Output of a DFT surrogate (not first-principles results).

Calculations on tetragonal Tb2O2Te(103) covered by tetragonal AgAlSe2(101) with ML-r2SCAN+rVV10 (remark: this method failed a lab check) yield a W_sep of 0.89 J m⁻².
With ML-r2SCAN+rVV10, we obtain for cubic AgI(100) covered by cubic TaC(100) (remark: this method failed a lab check) a W_sep of 0.68 J m⁻².
With ML-r2SCAN+rVV10, we obtain for hexagonal Zn(0001) covered by hexagonal La(0001) (remark: this method failed a lab check) a W_sep of 2.17 J m⁻².
Calculations on hexagonal MgTe(10-10) covered by hexagonal Ti(10-11) with ML-r2SCAN+rVV10 (remark: this method failed a lab check) yield a W_sep of 1.67 J m⁻².
With ML-r2SCAN+rVV10, we obtain for cubic Ni(111) covered by cubic BN(110) (remark: this method failed a lab check) a W_sep of 2.59 J m⁻².
Calculations on cubic YNi2(111) covered by hexagonal Cd(0001) with ML-r2SCAN+rVV10 (remark: this method failed a lab check) yield a W_sep of 2.47 J m⁻².
With ML-r2SCAN+rVV10, we obtain for cubic RbBr(100) covered by cubic HfO2(111) (remark: this method failed a lab check) a W_sep of 0.33 J m⁻².
Calculations on monoclinic LuNbO4(010) covered by cubic InP(110) with ML-r2SCAN+rVV10 (remark: this method failed a lab check) yield a W_sep of 0.43 J m⁻².